Learned estimates of DFT results

ML-DFT (r2SCAN) run on a-SnSiAlInOx (Sn:Si:Al:In = 38:26:20:16) (remark: a learned potential made the glass) finished: dielectric constant κ (static) = 10.5
ML-DFT (r2SCAN) run on a-ZrTaHfAlOx (Zr:Ta:Hf:Al = 39:29:18:14) (remark: a learned potential made the glass) finished: dielectric constant κ (static) = 19.2